Surrogate-model predictions

- Gd2BiO2(001) deposited on CoSn2(110): estimated r2SCAN+rVV10 work of separation 2.22 J m-2
- DyH2(111) deposited on YMg(110): estimated r2SCAN+rVV10 work of separation 1.47 J m-2
- P63/mmc Pt2B(0001) on P63mc ZnS(0001)A [4H polytype]: estimated r2SCAN+rVV10 (remark: this method failed a lab check: work of separation) work of separation 1.4 J m-2
- RuAl(110)/TiAl-terminated Ti3AlN(001): estimated r2SCAN+rVV10 (remark: this method has passed no lab check, and failed one on pairs that react) work of separation 4.02 J m-2
- SiTe2(10-10) deposited on CuBS2(101): estimated r2SCAN+rVV10 (remark: this method failed a lab check: work of separation) work of separation 0.6 J m-2
- Hf5Si3(10-11) deposited on Ti6Ge5(011): estimated r2SCAN+rVV10 work of separation 4.1 J m-2
- I41md NbP(001) on P-31m CdAs2O6(10-10): estimated r2SCAN+rVV10 (remark: this method failed a lab check: work of separation) work of separation 4.35 J m-2
- ScS(100) deposited on Ag2F(10-10): estimated r2SCAN+rVV10 work of separation 1.95 J m-2
- Cs(110) deposited on SrHBr(001): estimated r2SCAN+rVV10 (remark: this method failed a lab check: work of separation) work of separation 0.25 J m-2
- IrGe(001) deposited on trigonal SiO2(10-10): estimated r2SCAN+rVV10 (remark: this method failed a lab check: work of separation) work of separation 1.9 J m-2
- MnAl(001) deposited on Ru2B3(10-12): estimated r2SCAN+rVV10 work of separation 4.62 J m-2
- PtSe2(0001) deposited on YPd3(111): estimated r2SCAN+rVV10 work of separation 1.55 J m-2
- LaMg(110) deposited on ZrW2(110): estimated r2SCAN+rVV10 work of separation 3.23 J m-2
- I4/mcm Ta2Si(112) on Pm-3m TiTc(111): estimated r2SCAN+rVV10 work of separation 5 J m-2
- MgS(100) deposited on Ca3BN3(110): estimated r2SCAN+rVV10 work of separation 0.83 J m-2
- TiO2(110) [P4_2/mnm] deposited on Sr3V2O8(01-12): estimated r2SCAN+rVV10 work of separation 0.57 J m-2
- LaCd(110) deposited on Cr5B3(001): estimated r2SCAN+rVV10 work of separation 3.02 J m-2
- PtSn(10-10) deposited on Ta2AlC(0001): estimated r2SCAN+rVV10 work of separation 3.36 J m-2
- P-31c Ti3O(0001) on Pnma YAlO3(110): estimated r2SCAN+rVV10 (remark: this method failed a lab check: work of separation) work of separation 2.75 J m-2
- rock-salt NbN(100) deposited on CaCN2(11-20): estimated r2SCAN+rVV10 (remark: this method failed a lab check: work of separation) work of separation 1.08 J m-2
- Rh(001)/ZrC(110): estimated r2SCAN+rVV10 (remark: this method has passed no lab check, and failed one on pairs that react) work of separation 5.16 J m-2
- VN(100) deposited on MgBe2N2(10-11): estimated r2SCAN+rVV10 (remark: this method failed a lab check: work of separation) work of separation 1.63 J m-2
- Zn(0001)/Mo2N(101): estimated r2SCAN+rVV10 (remark: this method has passed no lab check, and failed one on pairs that react) work of separation 2.23 J m-2
- CoAl(110)/LiF(110): estimated r2SCAN+rVV10 (remark: this method failed a lab check: a work of adhesion's change between two substrates) work of separation 0.65 J m-2
- PtP2(110) deposited on Sr2Ta2O7(010): estimated r2SCAN+rVV10 work of separation 0.68 J m-2
- PdGa(100) deposited on TaAs2(20-1): estimated r2SCAN+rVV10 work of separation 1.84 J m-2
- Cu(111) on Al2SiO5(101) (andalusite structure): estimated r2SCAN+rVV10 (remark: this method failed a lab check: a work of adhesion's change between two substrates) work of separation 0.88 J m-2
- ZnWO4(010) deposited on YOF(0001): estimated r2SCAN+rVV10 work of separation 0.64 J m-2
- Ba2Nb5O9(001) deposited on MnPt(001): estimated r2SCAN+rVV10 work of separation 2.55 J m-2
- Fe(110)/Mo2B(101): estimated r2SCAN+rVV10 (remark: this method has passed no lab check, and failed one on pairs that react) work of separation 4.69 J m-2
- Zr5Ge3(10-10) deposited on HfB2(0001): estimated r2SCAN+rVV10 work of separation 5.01 J m-2
- MgAu(100) deposited on Sr3SiO(010): estimated r2SCAN+rVV10 (remark: this method failed a lab check: work of separation) work of separation 1.23 J m-2